crystal; functional; valence offset (film less substrate) [eV]
NaCl-type NaH (100)/tetragonal CaHI (001) heterojunction; ML-r2SCAN+rVV10 with HSE06 band edges; 1.6
antifluorite K₂Te (110)/h-YInO₃ (112̄0) heterojunction; ML-r2SCAN+rVV10 with HSE06 band edges; 1.7
orthorhombic KO (010)/orthorhombic PtO₂ (110) heterojunction; ML-r2SCAN+rVV10 with HSE06 band edges; 0.4
tetragonal InGaP₂ (100) [zincblende (110)]/4H SiC (0001)A heterojunction; ML-r2SCAN+rVV10 with HSE06 band edges; 0.9